These calculated values have been blurred a little, so none is exact

{"compound": "monoclinic HfO2", "space_group": "P21/c", "system": "substitutional zirconium on the hafnium sublattice beside strontium on the hafnium site", "method": "approximate HSE06", "remark": "the host may rearrange around Sr_Hf–Zr_Hf(+2); the host may rearrange around Sr_Hf–Zr_Hf(+1)", "thermodynamic +2/+1 level above the valence band [eV]": 0.57}